Machine-learning estimates, not calculations

## β-Ga2O3, Br_O-Mg_Ga associate
estimated HSE results
remark: shallow levels aren't counted
E(1+/0) - E_VBM: 0.57 eV

## ZB GaAs, Be_Ga-Ti_Ga associate
ML-predicted HSE results
association energy (positive = bound) for E_F at midgap: 0.28 eV

## alpha-Al2O3 (space group R-3c), C on Al's site next to interstitial N
ML-HSE results
association energy (positive = bound) for E_F at the VBM: 0.72 eV

## HfZrO4 (space group Pc), Ag_Hf-C_Zr associate, alloy with ordered site occupancy
estimated HSE results
association energy (positive = bound) for Ag_Hf^2- + C_Zr^0 ⇌ (Ag_Hf–C_Zr)^2-: 1 eV

## monoclinic HfO2 (space group P21/c), C_Hf-Cu_Hf associate
surrogate HSE results
remark: shallow levels aren't counted
E(1+/0) - E_VBM: 0.76 eV

## wurtzite ZnO (space group P63mc), B on Zn's site next to a vacancy of O
ML-predicted HSE results
remark: shallow levels aren't counted
E(3+/1+) - E_VBM: 1.71 eV

## periclase (MgO), Sn_Mg-H_i associate
ML-estimated HSE results
association energy (positive = bound) for Sn_Mg^0 + H_i^1- ⇌ (Sn_Mg–H_i)^1-: 0.78 eV

## zincblende ZnSe (space group F-43m), Si_Zn-Zr_Zn associate
ML-HSE results
association energy (positive = bound) for Si_Zn^2+ + Zr_Zn^2+ ⇌ (Si_Zn–Zr_Zn)^4+: -1.29 eV

## C (space group Fd-3m), vacancy of C next to interstitial F
ML-estimated HSE results
association energy (positive = bound) for E_F at the VBM: 5.55 eV

## cubic Sc2O3 (space group Ia-3), Mn_Sc-Fe_i associate
ML-predicted HSE results
association energy (positive = bound) for Mn_Sc^0 + Fe_i^1+ ⇌ (Mn_Sc–Fe_i)^1+: 1 eV

## 4H-SiC (space group P63mc), B on C's site next to Mg on C's site
ML-estimated HSE results
association energy (positive = bound) for E_F at the VBM: 1.11 eV

## InGaZnO4 (space group P2/m), Ca_In-Te_O associate, alloy with ordered site occupancy
ML-predicted HSE results
association energy (positive = bound) for neutral defects: 1.37 eV

## Si2N2O (space group Cmc21), O on N's site next to interstitial Be
ML-HSE results
association energy (positive = bound) for O_N^2- + Be_i^0 ⇌ (O_N–Be_i)^2-: 2.28 eV

## zincblende GaSb (space group F-43m), complex formed by substitutional Ge on the Ga site and an interstitial vanadium atom
ML-HSE results
association energy (positive = bound) for Ge_Ga^1+ + vanadium_i^0 ⇌ (Ge_Ga–vanadium_i)^1+: 0.1 eV

## α-quartz SiO2, Be_Si-Ga_O associate
ML-estimated HSE results
remark: shallow levels aren't counted
E(4+/3+) - E_VBM: 0.12 eV

## wurtzite AlN (space group P63mc), C_Al-K_i associate
ML-HSE results
association energy (positive = bound) for neutral defects: 3.45 eV

## h-BN, Li_B-Li_i associate
ML-estimated HSE results
association energy (positive = bound) for Li_B^1- + Li_i^1+ ⇌ (Li_B–Li_i)^0: 2.75 eV

## cubic BAs, Si_As-W_B associate
ML-HSE results
remark: shallow levels aren't counted
E(1+/0) - E_VBM: 1.21 eV

## β-Si3N4, La_Si-Cr_i associate
estimated HSE results
association energy (positive = bound) for La_Si^0 + Cr_i^2+ ⇌ (La_Si–Cr_i)^2+: 1.78 eV

## bixbyite In2O3 (space group Ia-3), Ga on In's site next to Te on O's site
ML-HSE results
remark: shallow levels aren't counted
E(4+/2+) - E_VBM: 0.89 eV

## zircon-type HfSiO4 (space group I41/amd), diffusion of interstitial Lu, q = +3
surrogate HSE results
migration barrier: 1.3 eV

## zincblende SiGe, B_Si-C_i associate, alloy with ordered site occupancy
ML-predicted HSE results
association energy (positive = bound) for neutral defects: 1.45 eV

## tetragonal GeO2, P_O-Sc_Ge associate
ML-HSE results
association energy (positive = bound) for neutral defects: 1.39 eV

## diamond-cubic Ge, Ag_Ge-B_Ge associate
estimated HSE results
association energy (positive = bound) for neutral defects: 0.25 eV